Estimates from a network trained on simulations for known or invented materials (not first-principles results)

When a neutral missing Hf atom in Mg$_{2}$Hf$_{7}$O$_{16}$ [P$\bar{3}$m1] (Hf-rich regime) is calculated with ML-r2SCAN meta-GGA, the formation energy E$_{f}$ is 14.33 eV. When a neutral missing Cu atom in Mn$_{3}$Cu$_{9}$Si [P6$_{3}$/mmc] (Cu-rich regime) is calculated with ML-r2SCAN meta-GGA, the formation energy E$_{f}$ is 1.03 eV. When a neutral missing O atom in Ag$_{2}$CaSiO$_{4}$ [Pc] (O-rich regime) is calculated with ML-HSE06 hybrid DFT, the formation energy E$_{f}$ is 3.76 eV. We ran ML-r2SCAN meta-GGA on a neutral missing Ce atom in CaCe$_{2}$N$_{3}$ [C2/m] (Ce-rich regime) and found that its formation energy E$_{f}$ is 5.38 eV. We ran ML-r2SCAN meta-GGA on a neutral Ca vacancy in CaSiB2Se6 [P1] (Ca-rich) and found that its formation energy E$_{f}$ is 5.76 eV. We ran ML-r2SCAN meta-GGA on a neutral La vacancy in LaRhSn [P-62m] (La-rich) and found that its formation energy E$_{f}$ is 3.62 eV. When a neutral Zn vacancy in MnZn [Pm-3m] (Zn-rich) is calculated with ML-r2SCAN meta-GGA, the formation energy E$_{f}$ is 1.44 eV. We ran ML-r2SCAN meta-GGA on a neutral missing Te atom in ordered Mg$_{0.5}$Zn$_{0.5}$Te [P$\bar{4}$m2] (Te-rich regime) and found that its formation energy E$_{f}$ is 3.64 eV. When a neutral Au vacancy in YAu2In3 [Pmc21] (Au-rich) is calculated with ML-r2SCAN meta-GGA, the formation energy E$_{f}$ is 1.05 eV. When a neutral missing Au atom in SrAu$_{3}$Bi$_{3}$ [P6$_{3}$/m] (Au-rich regime) is calculated with ML-r2SCAN meta-GGA, the formation energy E$_{f}$ is 0.46 eV. We ran ML-r2SCAN meta-GGA on a neutral missing Zn atom in La$_{4}$Sc$_{6}$Zn$_{5}$ [R3m] (Zn-rich regime) and found that its formation energy E$_{f}$ is 1.35 eV. We ran ML-r2SCAN+U on a neutral missing vanadium atom in Nb$_{2}$V$_{4}$O$_{9}$ [P3c1] (V-rich regime) and found that its formation energy E$_{f}$ is 1.50 eV. We ran ML-r2SCAN meta-GGA on a neutral missing O atom in VAlO$_{4}$ [P2$_{1}$/m] (O-rich regime) and found that its formation energy E$_{f}$ is 3.60 eV. When a neutral missing Rh atom in Hf$_{3}$B$_{13}$Rh$_{3}$ [P$\bar{4}$3m] (Rh-rich regime) is calculated with ML-r2SCAN meta-GGA, the formation energy E$_{f}$ is 1.94 eV. We ran ML-r2SCAN meta-GGA on a neutral missing O atom in IrTaO$_{4}$ [I4$_{1}$md] (O-rich regime) and found that its formation energy E$_{f}$ is 4.10 eV. We ran ML-r2SCAN meta-GGA on a neutral missing Cu atom in Sr$_{4}$Al$_{4}$Zn$_{4}$Cu$_{7}$Ag [R3m] (Cu-rich regime) and found that its formation energy E$_{f}$ is 0.48 eV. We ran ML-r2SCAN meta-GGA on a neutral missing Sr atom in SrAg [Cmcm] (Sr-rich regime) and found that its formation energy E$_{f}$ is 1.86 eV. When a neutral Zr vacancy in Zr2RuCd2 [I4/mmm] (Zr-rich) is calculated with ML-r2SCAN meta-GGA, the formation energy E$_{f}$ is 2.52 eV. When a neutral N vacancy in Li2ZrN2 [Pmma] (N-rich) is calculated with ML-r2SCAN meta-GGA, the formation energy E$_{f}$ is 4.03 eV. We ran ML-r2SCAN meta-GGA on a neutral Ag vacancy in Rb2Ag2TiTe4 [P42/mcm] (Ag-rich) and found that its formation energy E$_{f}$ is 0.89 eV. We ran ML-r2SCAN meta-GGA on a neutral missing Co atom in YCo$_{2}$ [Fd$\bar{3}$m] (Co-rich regime) and found that its formation energy E$_{f}$ is 1.00 eV. When a neutral missing B atom in Au$_{2}$GaBO$_{4}$ [I$\bar{4}$] (B-rich regime) is calculated with ML-r2SCAN meta-GGA, the formation energy E$_{f}$ is 5.97 eV. When a neutral Mg vacancy in NaMgH3 [Pnma] (Mg-rich) is calculated with ML-r2SCAN meta-GGA, the formation energy E$_{f}$ is 3.65 eV. We ran ML-r2SCAN meta-GGA on a neutral O vacancy in Na2WO4 [Fd-3m] (O-rich) and found that its formation energy E$_{f}$ is 5.49 eV. We ran ML-r2SCAN meta-GGA on a neutral missing Al atom in Hf$_{2}$Ta$_{5}$NbAl$_{6}$Si [Cm] (Al-rich regime) and found that its formation energy E$_{f}$ is 2.82 eV. When a neutral missing Ge atom in ordered GeSe$_{0.5}$S$_{0.5}$ [R$\bar{3}$m] (Ge-rich regime) is calculated with ML-r2SCAN+rVV10, the formation energy E$_{f}$ is -0.40 eV. We ran ML-r2SCAN meta-GGA on a neutral C vacancy in Sc10Ga6C [P-31m] (C-rich) and found that its formation energy E$_{f}$ is 1.76 eV. We ran ML-r2SCAN+U on a neutral missing O atom in LiLuMnO$_{3}$ [Cmcm] (O-rich regime) and found that its formation energy E$_{f}$ is 5.90 eV. When a neutral missing Ga atom in ordered GaSb$_{0.75}$P$_{0.25}$ [P$\bar{4}$3m] (Ga-rich regime) is calculated with ML-r2SCAN+rVV10, the formation energy E$_{f}$ is 2.34 eV. When a neutral Pt vacancy in TiPt [Pmma] (Pt-rich) is calculated with ML-r2SCAN meta-GGA, the formation energy E$_{f}$ is 3.27 eV. When a neutral missing Mn atom in Mn$_{3}$Ni$_{2}$W$_{10}$O$_{20}$ [Fd$\bar{3}$m] (Mn-rich regime) is calculated with ML-r2SCAN+U, the formation energy E$_{f}$ is 1.89 eV. We ran ML-r2SCAN meta-GGA on a neutral Ir vacancy in YIrGe [F-43m] (Ir-rich) and found that its formation energy E$_{f}$ is 0.66 eV.